Neural-network predictions for known or invented materials:

Compound	Method	Remark	Result
amorphous Si82Ta18 oxide	ML-r2SCAN meta-GGA	a learned potential made the glass	predicted Eg including tail states 4.38 eV
amorphous Al2O3–La2O3–SiO2 (58.3 mol% Al2O3, 15.7 mol% La2O3, 26.1 mol% SiO2)	ML-r2SCAN meta-GGA	a learned potential made the glass	predicted Eg including tail states 4.24 eV
amorphous As24Si26Sb9Te34Se7	ML-r²SCAN+D3	a learned potential made the glass	predicted electronic gap not counting tail states 1.29 eV
amorphous SiO2–Y2O3 (80.2 mol% SiO2, 19.8 mol% Y2O3)	ML-r2SCAN meta-GGA	a learned potential made the glass	predicted Eg including tail states 4.72 eV
amorphous La47Mg35As18 oxide	ML-r2SCAN meta-GGA	a learned potential made the glass	predicted Eg including tail states 3.75 eV
amorphous Sb87Y13 oxynitride with 9% N	ML-HSE06 hybrid DFT	a learned potential made the glass	predicted Eg including tail states 3.11 eV
amorphous Si0.69Sc0.24Ta0.07O1.56N0.23	ML-HSE06 hybrid DFT	a learned potential made the glass	predicted Eg including tail states 4.56 eV
amorphous Y2O3–SiO2–Sc2O3–TiO2 (45.6 mol% Y2O3, 32 mol% SiO2, 14.4 mol% Sc2O3, 8 mol% TiO2)	ML-HSE06 hybrid DFT	a learned potential made the glass	predicted Eg including tail states 4.92 eV
amorphous Ge27Te46Se27 (at.%)	ML-r²SCAN+D3	a learned potential made the glass	predicted electronic gap not counting tail states 1.12 eV
amorphous Ga9As19Se72 (at.%)	ML-HSE06 hybrid DFT	a learned potential made the glass	predicted electronic gap not counting tail states 1.99 eV
amorphous As23Ge12Ga17S48	ML-r²SCAN+D3	a learned potential made the glass	predicted electronic gap not counting tail states 1.81 eV
amorphous Ge36Si18As26Se20 (at.%)	ML-HSE06 hybrid DFT	a learned potential made the glass	predicted electronic gap not counting tail states 1.67 eV
amorphous Si33Sb17S50 (at.%)	ML-r²SCAN+D3	a learned potential made the glass	predicted electronic gap not counting tail states 1.97 eV
amorphous Ge37Si15Te48 (at.%)	ML-HSE06 hybrid DFT	a learned potential made the glass	predicted electronic gap not counting tail states 1.37 eV
amorphous As20Se16Si14S50	ML-HSE06 hybrid DFT	a learned potential made the glass	predicted electronic gap not counting tail states 2.91 eV
amorphous Sb53S47 (at.%)	ML-r²SCAN+D3	a learned potential made the glass	predicted electronic gap not counting tail states 1.38 eV
Ta$_{21.5}$Si$_{9.9}$Y$_{1.7}$O$_{48.1}$N$_{18.7}$ glass	ML-r2SCAN meta-GGA	a learned potential made the glass	predicted Eg including tail states 2.60 eV
amorphous SiO2–Sc2O3 (93.6 mol% SiO2, 6.4 mol% Sc2O3)	ML-HSE06 hybrid DFT	a learned potential made the glass	predicted Eg including tail states 6.01 eV
amorphous Ga10Ge43S47 (at.%)	ML-r²SCAN+D3	a learned potential made the glass	predicted electronic gap not counting tail states 1.58 eV
amorphous Ge30Si14Te22Se34 (at.%)	ML-r²SCAN+D3	a learned potential made the glass	predicted electronic gap not counting tail states 1.40 eV
amorphous Si14S86 (at.%)	ML-HSE06 hybrid DFT	a learned potential made the glass	predicted electronic gap not counting tail states 3.45 eV
amorphous SiO2–Sc2O3–Al2O3–Ta2O5 (73.4 mol% SiO2, 15.8 mol% Sc2O3, 7 mol% Al2O3, 3.8 mol% Ta2O5)	ML-HSE06 hybrid DFT	a learned potential made the glass	predicted Eg including tail states 5.51 eV
amorphous Al2O3–Ta2O5–SiO2 (56.2 mol% Al2O3, 22.3 mol% Ta2O5, 21.4 mol% SiO2)	ML-r2SCAN meta-GGA	a learned potential made the glass	predicted Eg including tail states 3.90 eV
amorphous La2O3–SiO2–Sc2O3 (40 mol% La2O3, 51.9 mol% SiO2, 8.1 mol% Sc2O3)	ML-HSE06 hybrid DFT	a learned potential made the glass	predicted Eg including tail states 5.52 eV